Estimated by a model fitted to DFT

## Nd2O2S(0001) (P-3m1) on SrZn2P2(0001) (P-3m1)
ML-estimated r2SCAN+rVV10 results
ideal work of separation (W_sep): 1.58 J m⁻²

## I4/mmm Mn2Au(001) on Pm-3m SmRh(111)
ML-estimated r2SCAN+rVV10 results
ideal work of separation (W_sep): 3.21 J m⁻²

## ZrAl3(001) (I4/mmm) on NiSb(10-11) (P63/mmc)
ML-estimated r2SCAN+rVV10 results
ideal work of separation (W_sep): 3.35 J m⁻²

## Mo2GaC(0001) (P63/mmc) on ZrO2(001) (P42/nmc)
ML-estimated r2SCAN+rVV10 results
remark: this method failed a lab check: work of separation
ideal work of separation (W_sep): 2.39 J m⁻²